Estimates for ideal, clean interfaces

We ran ML-predicted r2SCAN+rVV10 on Ti₃InN(100) deposited on hafnium diboride (0001) and found that its separation work is 4.76 J m-2.